{"compound": "H16 N4 O2 S2 Si28", "space_group": "P-1, no. 2", "method": "ML-r²SCAN+rVV10", "average electron effective mass [mₑ]": 1.10}
{"compound": "O6 Pb1 Rb2 Se2", "space_group": "P1, no. 1", "method": "ML-r2SCAN", "formation energy per atom [eV/atom]": -1.38}
{"compound": "Pca21 Bi2MoO6(100) on I-42d MgGeAs2(100)", "method": "ML-r²SCAN+rVV10 with HSE06 band edges", "Ev(Bi2MoO6) - Ev(MgGeAs2) [eV]": -2.61}
{"compound": "PdBi2–1L-PbI2 interface", "method": "ML-r²SCAN+rVV10 with HSE06 band edges", "remark": "this method failed a lab check", "n-type barrier height [eV]": -0.31}
{"compound": "GaN(100) (F-43m)/Ga2O3(10-11) (R-3c) interface", "method": "ML-r²SCAN+rVV10 with HSE06 band edges", "Ev(GaN) - Ev(Ga2O3) [eV]": 1.77}
{"compound": "C1 N1 S1 Sc3", "space_group": "P-3m1, no. 164", "method": "ML-r2SCAN", "average linear thermal expansion coefficient at 300 K [×10⁻⁶ K⁻¹]": 9.0}
{"compound": "Hf2 O5 Zn1", "space_group": "Cmcm, no. 63", "method": "ML-GW (G0W0@r²SCAN)", "predicted bandgap energy [eV]": 6.21}
{"compound": "RbBiF4", "space_group": "R-3m", "method": "ML-r²SCAN+U", "modulus of rigidity (G) [GPa]": 21.2}
{"compound": "Ag1 Rb1 Te3", "space_group": "C2/c, no. 15", "system": "(011) face", "method": "ML-r²SCAN+rVV10", "surface energy [J/m²]": 0.27}
{"compound": "Cs2 F7 H1 Ti1", "space_group": "P2_1/m, no. 11", "system": "(001) face", "method": "ML-r²SCAN+U+rVV10", "ionization potential [eV]": 8.40}
{"compound": "Al1 Sb1 Te1 Zn1", "space_group": "R3m, no. 160", "system": "magnesium substitutional on aluminum (Mg_Al), defect formation energy minimized over growth conditions", "method": "ML-r²SCAN+rVV10 with HSE06 band edges", "remark": "further charges may be stable", "energy of defect formation with the Fermi level at the gap centre [eV]": 0.43}
{"compound": "Mg0.8125Hg0.1875S/Ge0.625Si0.375 heterojunction (substrate: Ge(110))", "method": "ML-HSE06 + SOC", "remark": "this method failed a lab check", "Ec(Si0.375Ge0.625) - Ec(Hg0.1875Mg0.8125S) [eV]": 0.07}